These calculated values have been blurred a little, so none is exact

approximate HSE06 run on α-Al2O3, Ge in place of one Al atom paired with a vacancy on the O site (remark: Ge_Al–v_O can rearrange into a lower defect) finished: binding energy of the -2 complex = 2.93 eV
approximate HSE06 run on diamond cubic Si, Ga-on-Si substitution and one Se atom in place of a host Si atom on neighbouring sites finished: binding energy (positive if they attract) (Ga_Si(-1) + Se_Si(+2) → Ga_Si–Se_Si(+1)) = 0.92 eV
approximate HSE06 run on 2H-WSe2 (P63/mmc), nearest-neighbor pair of a missing selenium atom and tantalum at a tungsten site finished: E_B (neutral) = -0.06 eV
approximate r2SCAN run on 3C-SiC, +2 state of interstitial Mg finished: long-range migration barrier (in all three dimensions) = 2.96 eV
approximate r2SCAN run on ZnS (F-43m), vacancy-mediated Cl_S (V_S partner) with charge +3, zinc-blende (remark: The guest and the vacancy have formal charges of one sign, so they may repel, and be kept together only by the definition) finished: migration barrier (in all three dimensions) = 1.67 eV
approximate r2SCAN run on Ge (Fd-3m), Ga migration by the vacancy mechanism, diamond-cubic, on Ge's site, paired with a vacancy of Ge, charge -2, unpaired electrons: 1 (remark: The final single points moved r2SCAN's barrier by -0.14 eV, so it depends on the k-points, or on which electronic state a run finds; At the lowest form or the saddle a carrier is only weakly bound, and spreads over much of the supercell; The program warned of excitonic_instability at the lowest form or on the highest hop, so an electronic state may not be the lowest) finished: migration enthalpy (in all three dimensions) = 0.27 eV
approximate HSE06 run on zinc-blende CdTe, P_Te-V_Cd complex (remark: the host may rearrange around P_Te–v_Cd(+1); P_Te–v_Cd can rearrange into a lower defect; the host may rearrange around P_Te(+1)) finished: stabilization energy of the pair in P_Te(+1) + v_Cd(0) → P_Te–v_Cd(+1) = 1.39 eV
approximate HSE06 run on monoclinic HfO2, nearest-neighbor pair of Y in place of one Hf atom and a Si_Hf substitution finished: binding energy (positive if they attract) (Si_Hf(+1) + Y_Hf(-1) → Si_Hf–Y_Hf(0)) = 0.92 eV
approximate HSE06 run on diamond, complex of N substituting for C and Al on the C sublattice at nearest-neighbour separation finished: pair binding energy (Al_C(0) + N_C(+1) → Al_C–N_C(+1)) = 2.35 eV
approximate HSE06 run on zircon (ZrSiO4), complex of the La-on-Zr substitution and Y substituting for Zr at nearest-neighbour separation finished: transition level for 0/-1 relative to the VBM = 0.21 eV
approximate r2SCAN run on AlAs, 0 state of substitutional Te on the As sublattice diffusing with a As vacancy, zinc-blende finished: energy barrier for diffusion (excluding formation) (in all three dimensions) = 2.42 eV
approximate HSE06 run on SiGe, ordered as zinc blende (the real alloy is random), vacancy on the germanium site (remark: v_Ge(+1) can rearrange into a lower defect; v_Ge(0) can rearrange into a lower defect; at or just beyond a band edge in HSE06) finished: +1/0 thermodynamic level (from VBM) = -0.25 eV